formula	symmetry	method	result
hexagonal TiN<sub>2</sub>	P6/mmm	ML-r2SCAN	orientation-averaged linear expansion coefficient α(300 K) 9.0 10⁻⁶/K
Zr5Ge3P	P63/mcm	ML-r²SCAN+rVV10, quasi-harmonic to first order	α<sub>V</sub>/3 at 300 K (r2SCAN) 8.4 10⁻⁶/K
SrScAlTiO6	Pc	ML-r2SCAN	orientation-averaged linear expansion coefficient α(300 K) 8.8 10⁻⁶/K
Cr2Se3	C2/c	ML-r²SCAN+rVV10, quasi-harmonic to first order	α<sub>V</sub>/3 at 300 K (r2SCAN) 11.4 10⁻⁶/K
triclinic LiSi<sub>14</sub>Sn<sub>3</sub>B	P1	ML-r²SCAN, quasi-harmonic to first order	α<sub>V</sub>/3 at 300 K (r2SCAN) 5.5 10⁻⁶/K
orthorhombic ScRh<sub>5</sub>	Cmmm	ML-r²SCAN, quasi-harmonic to first order	α<sub>V</sub>/3 at 300 K (r2SCAN) 9.2 10⁻⁶/K
MgMnPt2	I4/mmm	ML-r2SCAN	orientation-averaged linear expansion coefficient α(300 K) 11.4 10⁻⁶/K
Sr3Hf2O7	I4/mmm	ML-r²SCAN, quasi-harmonic to first order	α<sub>V</sub>/3 at 300 K (r2SCAN) 8.7 10⁻⁶/K
hexagonal AgInO<sub>2</sub>	P6<sub>3</sub>/mmc	ML-r²SCAN, quasi-harmonic to first order	α<sub>V</sub>/3 at 300 K (r2SCAN) 5.7 10⁻⁶/K
monoclinic GdPd<sub>2</sub>	C2/m	ML-r²SCAN, quasi-harmonic to first order	α<sub>V</sub>/3 at 300 K (r2SCAN) 12.3 10⁻⁶/K
ReGa2Si	P63/mmc	ML-r²SCAN, quasi-harmonic to first order	α<sub>V</sub>/3 at 300 K (r2SCAN) 8.5 10⁻⁶/K
triclinic In<sub>24</sub>Al<sub>7</sub>BN<sub>32</sub>	P1	ML-r²SCAN, quasi-harmonic to first order	α<sub>V</sub>/3 at 300 K (r2SCAN) 4.1 10⁻⁶/K